Machine-learning estimates, not calculations

We ran estimated r²SCAN+rVV10 on ZrTe(11-20) [P-6m2]/Bi2Te2Se(0001) [R-3m] (remark: this method failed a lab check: work of separation) and found that its work per unit area to separate the interface into two free surfaces is 0.8 J/m^2.
When Sr2TiO4(110) [I4/mmm]/RbDyO2(10-11) [R-3m] is calculated with estimated r²SCAN+rVV10, the work per unit area to separate the interface into two free surfaces is 0.74 J/m^2.
We ran estimated r²SCAN+rVV10 on Cu15Si4(110) [I-43d]/CoGa(110) [Pm-3m] and found that its work per unit area to separate the interface into two free surfaces is 3.01 J/m^2.
We ran estimated r²SCAN+rVV10 on Ta2O5(100) [C2/c]/K3P(10-10) [P63/mmc] and found that its work per unit area to separate the interface into two free surfaces is 0.77 J/m^2.
When P6/mmm FeSn(10-10) on I4/mcm Mo5Si3(110) is calculated with estimated r²SCAN+rVV10, the work per unit area to separate the interface into two free surfaces is 2.84 J/m^2.
When AgAuF4(112) [I4/mcm]/BeTe(111)B [F-43m] is calculated with estimated r²SCAN+rVV10, the work per unit area to separate the interface into two free surfaces is 1.52 J/m^2.
We ran estimated r²SCAN+rVV10 on BaNbO3(110) [Pm-3m]/NaInSe2(11-20) [R-3m] (remark: this method failed a lab check: work of separation) and found that its work per unit area to separate the interface into two free surfaces is 1.56 J/m^2.
When W(100) [Im-3m]/ZnPdF6(12-32) [R-3] is calculated with estimated r²SCAN+rVV10 (remark: this method failed a lab check: work of separation), the work per unit area to separate the interface into two free surfaces is 5.37 J/m^2.
When P63/mcm Zr5Si3(10-11) on P4/mmm CuAu(110) is calculated with estimated r²SCAN+rVV10, the work per unit area to separate the interface into two free surfaces is 3.33 J/m^2.
We ran estimated r²SCAN+rVV10 on Fe4N(100) [Pm-3m]/RbF(100) [Fm-3m] (remark: this method failed a lab check: work of separation) and found that its work per unit area to separate the interface into two free surfaces is 0.81 J/m^2.
We ran estimated r²SCAN+rVV10 on TaO2(110) [P42/mnm]/CuI(11-20) [P63mc] (remark: this method failed a lab check: work of separation) and found that its work per unit area to separate the interface into two free surfaces is 0.46 J/m^2.
We ran estimated r²SCAN+rVV10 on ThNi2(0001) [P6/mmm]/Ru4Si3(001) [Pnma] and found that its work per unit area to separate the interface into two free surfaces is 4.13 J/m^2.
When ZrRu(110) [Pm-3m]/Pd2Si(10-10) [P-62m] is calculated with estimated r²SCAN+rVV10, the work per unit area to separate the interface into two free surfaces is 3.88 J/m^2.
We ran estimated r²SCAN+rVV10 on Mo(110) in contact with TiO2(001) (anatase type) (remark: this method failed a lab check: a work of adhesion's change between two substrates) and found that its reversible work per unit area to separate the interface into two free surfaces is 2.22 J/m^2.
When Nb2B3(010) [Cmcm]/MgF2(101) [P42/mnm] is calculated with estimated r²SCAN+rVV10 (remark: this method failed a lab check: work of separation), the work per unit area to separate the interface into two free surfaces is 0.82 J/m^2.
We ran estimated r²SCAN+rVV10 on HoRh(110) [Pm-3m]/Ag2SiO3(001) [P212121] (remark: this method failed a lab check: work of separation) and found that its work per unit area to separate the interface into two free surfaces is 3 J/m^2.